Estimated by a model fitted to DFT

formula  functional  remark  ideal work of separation (W<sub>sep</sub>) [J/m^2]
Immm Ti3B4(001) on F-43m ScPdSb(110)  estimated r²SCAN+rVV10  this method failed a lab check: work of separation  2.39
P-421c Pd4Se(110) on P4/nmm ZrSiS(001)  estimated r²SCAN+rVV10  -  1.66